Surrogate-model predictions

[surrogate r²SCAN+rVV10] SiSe2(010) [Ibam]/AlSb(110) [F-43m] junction: work of separation = 0.21 J/m²
[surrogate r²SCAN+rVV10] I4/mmm Li2CN2(101) on C2/c Ta2O5(100): work of separation = 0.96 J/m²
[surrogate r²SCAN+rVV10] TaMoN(001) [P4/nmm]/AgGaTe2(110) [I-42d] junction (remark: this method failed a lab check: work of separation): work of separation = 0.97 J/m²
[surrogate r²SCAN+rVV10] I4/mcm W2B(001) on Cmcm ScGe(010): work of separation = 4.29 J/m²
[surrogate r²SCAN+rVV10] AuSn4(010) [Ccce]/TbAs(100) [Fm-3m] junction: work of separation = 0.85 J/m²
[surrogate r²SCAN+rVV10] MnAs(10-10) [P63/mmc]/Ba2ZrO4(001) [I4/mmm] junction (remark: this method failed a lab check: work of separation): work of separation = 0.47 J/m²
[surrogate r²SCAN+rVV10] Mo2N(001) [I41/amd]/Ba2ZrO4(001) [I4/mmm] junction (remark: this method failed a lab check: work of separation): work of separation = 1.09 J/m²
[surrogate r²SCAN+rVV10] AlTi4N3(0001) [P63/mmc]/LaSb(100) [Fm-3m] junction: work of separation = 2.34 J/m²
[surrogate r²SCAN+rVV10] NbP(101) [I41md]/Lu2SiO5(10-1) [C2/c] junction (remark: this method failed a lab check: work of separation): work of separation = 1.07 J/m²
[surrogate r²SCAN+rVV10] Fd-3m ZrMo2(111) on Fm-3m VN(100): work of separation = 3.53 J/m²
[surrogate r²SCAN+rVV10] Ag2F(10-10) [P-3m1]/MgO(100) [Fm-3m] junction (remark: this method failed a lab check: work of separation): work of separation = 1.35 J/m²
[surrogate r²SCAN+rVV10] Sr2Ge(001) [Pnma]/Pr2O2S(01-11) [P-3m1] junction: work of separation = 0.67 J/m²